Machine-learning estimates, not calculations

{"compound": "4H-silicon carbide", "space_group": "P63mc", "system": "iodine–beryllium defect pair (I_C–Be_Si)", "method": "surrogate DFT-HSE06", "binding energy (positive if they attract) (Be_Si(-2) + I_C(+2) → Be_Si–I_C(0)) [eV]": 3.68}